compound & symmetry & theory & remark & result \\
\hline
P dissolved in Cu at 650 K & - & ML-r2SCAN meta-GGA & - & ΔG$_{seg}$ (bulk → GB) -0.85 eV \\
Ga(010)/1L-Bi$_2$Se$_3$ & - & ML-r2SCAN+rVV10 & - & unrelaxed work of separation W$_{sep}$ 1.00 J m-2 \\
Sr$_2$GaAlS$_5$ (strontium gallium aluminum sulfide) & Cmc2$_1$ & ML-r2SCAN meta-GGA & - & average linear thermal expansion coefficient at 300 K 14.4 ppm/K \\
GaAs/ZnMgSe (Zn fraction 0.6875) interface, (001) orientation, at the in-plane lattice constant of AlSb & - & ML-HSE06+SOC & this method failed a lab check & ΔE$_c$ (Zn$_{0.6875}$Mg$_{0.3125}$Se relative to GaAs) 0.66 eV \\